Estimates, from a fitted model

The reference value for the ML-estimated melting point of CeHg3Mo16Au2 is 950 kelvin.
The reference value for the ML-estimated work function of Cs2I6S is 5.01 electronvolts.
The reference value for the ML-estimated band gap of Zn0.18Cu5.82PS5Br is 2.18 electron-volts.
The reference value for the ML-estimated band gap of Zn5V2O10 (zinc vanadium oxide) is 2.61 electron-volts.
The reference value for the ML-estimated Debye temperature Θ_D of intermetallic Hf5Ga2.7Ir0.3 is 281 K.
The reference value for the ML-estimated band gap of CaSrTe4Sb is 0.79 electron-volts.
The reference value for the ML-estimated enthalpy of formation of Cs4CdBr6 (cesium cadmium bromide) is -1.85 eV/atom.
The reference value for the ML-estimated band gap of KAl1.29Te0.71O6 is 4.10 electron-volts.
The reference value for the ML-estimated bulk modulus of MnSn2As2 is 57 gigapascals.
The reference value for the ML-estimated c lattice parameter of CoGe2N6 (P-62m) is 5.35 Å.
The reference value for the ML-estimated elastic constant C12 of CoP0.06Ti0.94O3 is 160 GPa.
The reference value for the ML-estimated enthalpy of formation of Ag3O2 (silver oxide) is -0.12 eV/atom.
The reference value for the ML-estimated average atomic volume of Ba3Al2Si2S2O16 is 13.1 Å³.
The reference value for the ML-estimated Young's modulus of intermetallic TiBe11.6Ni0.4 is 300 GPa.
The reference value for the ML-estimated Debye temperature Θ_D of K4TeO2 is 238 K.
The reference value for the ML-estimated average atomic volume of LaO0.18F0.82HoSTe is 24 Å³.